Estimated by a model fitted to DFT

compound; theory; remark; work of separation [J/m²]
RuAl (110) (Pm-3m)/Rb2Te (110) (Fm-3m); surrogate r²SCAN+rVV10; this method failed a lab check: work of separation; 0.86
In (110) (I4/mmm)/La2O3 (0001) (P-3m1); surrogate r²SCAN+rVV10; this method failed a lab check: work of separation; 0.52
Ir2P (111) (Fm-3m)/SrTiO3 (100) (Pm-3m); surrogate r²SCAN+rVV10; this method failed a lab check: work of separation; 1.25
Na (111) (Im-3m)/V (100) (Im-3m); surrogate r²SCAN+rVV10; -; 1
BaAg2 (112) (Imma)/LaMg2 (100) (Fd-3m); surrogate r²SCAN+rVV10; -; 1.52
Ba3In2O6 (001) (I4/mmm)/AgInO2 (01-12) (R-3m); surrogate r²SCAN+rVV10; -; 0.88
Nd (0001) (P63/mmc)/GaAsO4 (0001) (P3121); surrogate r²SCAN+rVV10; this method failed a lab check: work of separation; 3.41
Li (110) on top of GeO2 (101) (rutile structure); surrogate r²SCAN+rVV10; this method failed a lab check: a work of adhesion's change between two substrates; 3.55
VTc (110) (Pm-3m)/GdAlO3 (100) (Pnma); surrogate r²SCAN+rVV10; this method failed a lab check: work of separation; 2.28
P-3m1 PtTe2(0001) on Pm-3n V3Sb(100); surrogate r²SCAN+rVV10; -; 2.05
TiAl (110) (P4/mmm)/Ru4Si3 (001) (Pnma); surrogate r²SCAN+rVV10; -; 4.07
SrTl (100) (Pm-3m)/SrMg2N2 (10-11) (P-3m1); surrogate r²SCAN+rVV10; this method failed a lab check: work of separation; 0.93